Machine-learning estimates, not calculations

1. hexagonal niobium nitride (101̄2)/iron platinum (001) stack: ML-r2SCAN+rVV10 work of interfacial separation 3.98 J/m²
2. V₃Sn(110)/titanium diboride (101̄1) stack: ML-r2SCAN+rVV10 work of interfacial separation 5.07 J/m²